Machine-learning estimates, not calculations

{"compound": "monoclinic hafnium dioxide", "system": "interstitial Pd diffusion, q = 0", "method": "ML-estimated r2SCAN meta-GGA", "migration barrier [eV]": 2.34}
{"compound": "4H-carborundum", "system": "Cr_Si-Be_Si", "method": "estimated HSE06 hybrid DFT", "remark": "shallow levels aren't counted", "transition level above valence band (-1/-2) [eV]": 1.48}
{"compound": "α-aluminium oxide", "space_group": "R-3c", "system": "Cu_i-B_Al", "method": "surrogate HSE06 hybrid DFT", "remark": "shallow levels aren't counted", "transition level above valence band (0/-1) [eV]": 6.39}